All results below come from a machine-learned surrogate that estimates what the named method would give; none is a calculation or measurement. Some random noise has been added.

According to ML-DFT (r2SCAN), the energy of segregation (dopant at the optimal interface site minus dopant in the semiconductor) for the Cr_i defect where ScRh₃ meets Si(100) (remark: an idealized interface) equals -1.1 eV.
Within ML-hybrid DFT (HSE06), the binding energy Eb (> 0 is attractive) for neutral pair from neutral constituents for a pair made of interstitial C and a substitutional Te impurity at the O site in monoclinic gallium oxide comes to about -0.8 eV.
ML-DFT (r2SCAN) | an extra hydrogen atom between lattice sites sitting between the amorphous TiO₂ film and the Si(100) surface (remark: an idealized interface; a learned potential made the glass) | energy of segregation (dopant at the optimal interface site minus dopant in the semiconductor) | about -1.2 eV
When the (Hf_i–Sc_Si) defect complex in zinc blende Si0.5Ge0.5 (an ordered alloy) is treated with ML-hybrid DFT (HSE06), the E_bind for neutral defects (isolated defects minus complex) is 1.8 eV.
Property: relaxed separation work; system: a film of CuAu(101) on YB₆(111) with titanium at a coverage of 1/2 ML at the interface (remark: not checked against measurements); ML-DFT (r2SCAN) value: 3.15 J/m2.
